Estimates from a network trained on simulations for known or invented materials (not simulated directly)

With ML-r2SCAN, we obtain for the (2̄21) face of Ti₃IrPdPt₃O₁₂ (P1̄, triclinic) a surface energy of 1.23 J/m2.